Note: every value here is a machine-learned estimate of the named method's result; none was calculated or measured. Some random noise has been added.

Question: For CoAl(110) deposited over 9.8e14 atoms/cm² of Al on Co-ended CoSi(111) (FeSi structure) (remark: this method has passed no lab check, and failed one on pairs that react), what is the work of separation in estimated r2SCAN+rVV10? Answer: about 3.2 J/m².
Turning to Sn(100) on ZnAl2O4(001) (spinel structure) with N at 1 monolayer coverage between them (remark: not checked against measurements), the estimated r2SCAN relaxed interfacial work of separation amounts to 0.2 J/m².
The estimated HSE06 prediction for the pairing energy (isolated neutral defects minus neutral pair, positive if bound) of Mn occupying one Ge site and Mo on a host lattice site in adjacent positions in the germanium lattice is 2.0 eV.
If estimated r2SCAN+rVV10 is used for Ba(110) on tungsten carbide-type MoC(10-10) with an amount of Cl equivalent to 2.33 ML between them (remark: this method has passed no lab check, and failed one on pairs that react), the resulting relaxed work of separation (cost per unit area of detaching the film, with the impurity on the more favourable face) is about 1.18 J/m2.
This section concerns a pair of adjacent defects in SiGe, ordered as zinc blende (the real alloy is random) comprising Re substituting for Ge and Sc on the Si sublattice, whose neutral-pair binding energy in estimated HSE06 is about 1.5 eV.
In estimated r2SCAN, the relaxed separation work associated with the Cu(111)/ε-TaN-type TaN(11-20) junction incorporating 1.3e15 Mn atoms per square centimetre (remark: not checked against measurements) is about 2.98 J/m².
Estimated HSE06 | substitutional Li on the In site directly beside one Ca atom in place of a host In atom in In0.5Ga0.5As, with In and Ga in alternate (001) planes (the real alloy is mostly random) | pair binding energy (neutral charge states, negative if unbound) | about 0.5 eV
The estimated HSE06 defect-defect binding energy for one La atom in place of a host W atom and Ag at a site normally held by W in adjacent positions in the bulk 2H-WSe2 lattice (remark: all defects neutral) is 0.8 eV.
Result for a single Cl interstitial immediately neighbouring Ba substituting for Ge in Ge, estimated HSE06 level, pairing energy (isolated neutral defects minus neutral pair, positive if bound): 1.7 eV.
